Estimates for ideal, clean interfaces

1. TiC(100) [Fm-3m]/Ge2Sb2Te5(0001) [P-3m1] stack: ML-predicted r2SCAN+rVV10 (remark: this method failed a lab check: work of separation) work of separation 0.44 J/m²
2. LaH2(110) [Fm-3m]/ThS2(100) [Pnma] stack: ML-predicted r2SCAN+rVV10 (remark: this method failed a lab check: work of separation) work of separation 1.35 J/m²
3. Zr2InN(10-10) [P63/mmc]/InNbO4(010) [P2/c] stack: ML-predicted r2SCAN+rVV10 (remark: this method failed a lab check: work of separation) work of separation 1.87 J/m²
4. I41md NbP(001) on Pnnm Ti2Se(010): ML-predicted r2SCAN+rVV10 work of separation 3.77 J/m²
5. CuAl2(101) [I4/mcm]/Ba2PbO4(112) [I4/mmm] stack: ML-predicted r2SCAN+rVV10 (remark: this method failed a lab check: work of separation) work of separation 2.48 J/m²
6. I4/mmm Rb2HgO2(001) on P42/mnm ZnF2(110): ML-predicted r2SCAN+rVV10 work of separation 0.33 J/m²
7. HoRh(110) [Pm-3m]/RbNdSe2(10-14) [R-3m] stack: ML-predicted r2SCAN+rVV10 (remark: this method failed a lab check: work of separation) work of separation 1.14 J/m²
8. Pt2Si3(10-10) [P63/mmc]/LaS(100) [Fm-3m] stack: ML-predicted r2SCAN+rVV10 work of separation 1.75 J/m²